A fitted model's guesses for possibly hypothetical materials (not simulated directly):

orthorhombic SrSeO3 [Pnma] / ML-r2SCAN+U / elastic constant C44: 33 GPa
monoclinic RbCuFeF7 [Cc] / ML-r2SCAN+U and HSE06 / elastic constant C44: 31 GPa